ML estimates for materials that may not exist:

With ML-DFT-HSE06, we obtain for a (30-31)-oriented surface of AgErP₂Se₆ [P-31c] (from the bulk band edges) (remark: 4f levels left out) an ionization energy of 6.25 eV.
Calculations on the (010) surface of BaCu4S3 [Cmcm] (from the bulk band edges) with ML-DFT-r2SCAN yield an ionization energy of 2.57 eV.
Calculations on a (31-42)-oriented surface of IrPdF₆ [R-3] (from the bulk band edges) with ML-DFT-r2SCAN yield an ionization energy of 7.36 eV.
With ML-DFT-HSE06, we obtain for a (001)-oriented surface of Eu₂Na₃Te₃Cl₃O₁₀ [P2₁/m] (from the bulk band edges) an ionization energy of 5.56 eV.
With ML-DFT-HSE06, we obtain for the (001) surface of MnTa2F12 [P-1] (from the bulk band edges) an ionization energy of 9.45 eV.
With ML-DFT-r2SCAN, we obtain for a (010)-oriented surface of Mn₁₅O₁₆ [Cmmm] (from the bulk band edges) an ionization energy of 3.86 eV.
Calculations on a (111)-oriented surface of C₁₀H₁₈Be₂N₄O₁₀ [P-1] (from the bulk band edges) with ML-r2SCAN+rVV10 yield an ionization energy of 6.48 eV.
With ML-DFT-HSE06, we obtain for the (310) surface of Sn3GeSb2As6Ru6 [C2/c] (from the bulk band edges) an ionization energy of 4.82 eV.
Calculations on the (001) surface of Sn3GeS4 [Pm] (from the bulk band edges) with ML-DFT-HSE06 yield an ionization energy of 4.89 eV.
Calculations on a (111)-oriented surface of ordered Rb₀.₅Li₁.₅Te [C2/m] (from the bulk band edges) with ML-r2SCAN+rVV10 yield an ionization energy of 4.28 eV.
Calculations on a (010)-oriented surface of CuMgSr₂P₂O₉ [Cc] (from the bulk band edges) with ML-r2SCAN+U yield an ionization energy of 6.52 eV.
Calculations on a (011)-oriented surface of ThCs₂F₆ [Immm] (from the bulk band edges) with ML-DFT-r2SCAN yield an ionization energy of 7.85 eV.
Calculations on the (100) surface of FeAsO3 [C2/m] (from the bulk band edges) with ML-DFT-r2SCAN yield an ionization energy of 5.59 eV.
Calculations on the (0001) surface of NaYAg3Sc3Se8 [R-3m] (from the bulk band edges) with ML-DFT-HSE06 yield an ionization energy of 4.35 eV.
With ML-DFT-HSE06, we obtain for a (11-20)-oriented surface of FeCdZnCaF₈ [P-31c] (from the bulk band edges) an ionization energy of 6.16 eV.
With ML-DFT-HSE06, we obtain for a (10-10)-oriented surface of InAlO₃ [P6₃cm] (from the bulk band edges) an ionization energy of 6.92 eV.